ML-r²SCAN with HSE06 band edges predicts that Ru2Si on GaN(000-1) (remark: this method failed a lab check) has an E_c − E_F at the interface of 0.78 eV.